# Machine-learning estimates (not simulated directly)

ML-r²SCAN run on SiO2 covered by Zr3Nb (remark: a learned potential made the glass; this method failed a lab check) finished: effective work function = 3.68 eV
ML-r²SCAN run on crystalline Zr3Nb on amorphous HfO2 with 7 O/nm² between them (remark: a learned potential made the glass; this method failed a lab check) finished: effective work function = 3.55 eV
ML-r²SCAN run on Al2O3 covered by Ag3Cd (remark: a learned potential made the glass; this method failed a lab check) finished: effective work function = 3.99 eV
ML-r²SCAN run on HfO2 covered by Cd, with 7 interfacial O atoms per nm² (remark: a learned potential made the glass; this method failed a lab check) finished: effective work function = 4.91 eV